All results below come from a machine-learned surrogate that estimates what the named method would give; none is a calculation or measurement. Some random noise has been added.

The ML-predicted r2SCAN interfacial segregation energy for one Se atom in place of a host Si atom at the interface of Au2Ga on Si(001) (remark: an idealized interface) is -2.0 eV.
Within ML-predicted HSE06, the pair binding energy (neutral charge states, negative if unbound) for C at a site normally held by P and an interstitial B atom on neighbouring sites in zinc-blende GaP comes to 3.11 eV.
Modelling the Cu(111)/Mo2N(001) (anti-anatase structure) boundary decorated with an amount of S equivalent to 1/3 ML (remark: this method has passed no lab check, and failed one on pairs that react) with ML-predicted r2SCAN+rVV10, one finds that the interfacial work of separation (both surfaces relaxed, impurity retained by the one that binds it more strongly) is 1.05 J/m2.
The relaxed adhesion energy (work per area to split the interface, minimized over which surface keeps the impurity) that ML-predicted r2SCAN assigns to Pb(111) in contact with Zr-ended 211 MAX-type Zr2SnC(0001) across an interface containing 7.3e14 C atoms per square centimetre (remark: not checked against measurements) is 1.1 J/m².
When the Ru interstitial at the interface of WNi4 on Si(001) (remark: an idealized interface) is treated with ML-predicted r2SCAN, the minimum segregation energy (interface minus semiconductor interior, at the most favourable site) is about -1.5 eV.
Property: neutral-state binding energy; system: an interstitial Pt atom next to a single Te atom replacing As in In0.5Ga0.5As, with In and Ga in alternate (001) planes (the real alloy is mostly random); ML-predicted HSE06 value: about 0.1 eV.
Property: binding energy (energy released when two neutral defects form a neutral pair); system: Cu at an interstitial site and a vacant O site on neighbouring sites in rhombohedral LaAlO3; ML-predicted HSE06 value: 2.8 eV.
Entry for an interface between Nb3Ge and Si(111) containing a single Zn atom replacing Si (remark: an idealized interface): ML-predicted r2SCAN dopant segregation energy (positive if the dopant prefers the semiconductor interior to every interface site) = -1.8 eV.
Density functional theory with ML-predicted HSE06 puts the binding energy (separated minus paired, all defects neutral) for Ba substituting for Ge immediately neighbouring a single Mg atom replacing Ge in Ge at about 2.0 eV.
Using ML-predicted r2SCAN, we find that the energy of segregation (dopant at the optimal interface site minus dopant in the semiconductor) for the Mo3Si/Ge(110) interface with Si on a host lattice site (remark: an idealized interface) is about -0.1 eV.
In this work, the trapping energy (energy released when the neutral cluster binds one more neutral interstitial) for an extra Cr atom between lattice sites added to a monovacancy with two As substituted in its first shell in germanium at the ML-predicted HSE06 level is 3.2 eV.
Entry for a defect pair in bulk 2H-WSe2 with substitutional Bi on the Se site next to Ru substituting for W: ML-predicted HSE06 binding energy (drop in energy from two distant neutral defects to one neutral pair) = 1.1 eV.
Here the binding energy (cost of moving the two defects far apart, all species neutral) for a pair of adjacent defects in CdTe comprising substitutional H on the Te site and Bi at a site normally held by Te is given by ML-predicted HSE06 as 0.7 eV.
